Neural-network predictions for materials that may not exist:

Task: estimate the ML-r2SCAN result for IrAsSe (#29) (remark: without LO-TO splitting).
Answer: top optical phonon 288 cm⁻¹

Task: estimate the ML-r2SCAN result for ordered Sr2.25Ca0.75Al2 (#136) (remark: without LO-TO splitting).
Answer: top optical phonon 282 cm⁻¹

Task: estimate the ML-r2SCAN result for Li2SrMg(AsO4)2 (#147) (remark: without LO-TO splitting).
Answer: top optical phonon 912 cm⁻¹

Q: What does ML-r2SCAN give for Mg2FePt9 (P4/mnc) (remark: without LO-TO splitting)?
A: The top optical phonon is 244 cm⁻¹.